Machine-learning estimates, not calculations

Task: estimate the ML-estimated r²SCAN+rVV10 result for the Ti₅Si₃(0001)/NbIr₃(100) interface.
Answer: work of separation (WoS) 5.1 J/m²

Task: estimate the ML-estimated r²SCAN+rVV10 result for Pm-3m LiTl(110) on Pm-3n Mo3Ge(100).
Answer: work of separation (WoS) 2.3 J/m²

Q: What does ML-estimated r²SCAN+rVV10 give for the HfIr₃(100)/Sr₃Sn₂O₇(100) interface (remark: this method failed a lab check: work of separation)?
A: The work of separation (WoS) is 2.4 J/m².

Q: What does ML-estimated r²SCAN+rVV10 give for the TiN(100)/YbIn(100) interface?
A: The work of separation (WoS) is 1.3 J/m².

Q: What does ML-estimated r²SCAN+rVV10 give for the NbB(010)/TiN(100) interface?
A: The work of separation (WoS) is 2.6 J/m².

Q: What does ML-estimated r²SCAN+rVV10 give for I41/amd Mo2N(100) on Cmce CoGe2(201)?
A: The work of separation (WoS) is 2.7 J/m².

Task: estimate the ML-estimated r²SCAN+rVV10 result for the Co₂Si(101)/Ho(101̄0) interface.
Answer: work of separation (WoS) 4.1 J/m²

Q: What does ML-estimated r²SCAN+rVV10 give for the BaNbO₃(110)/SrV₂O₆(001) interface (remark: this method failed a lab check: work of separation)?
A: The work of separation (WoS) is 1.2 J/m².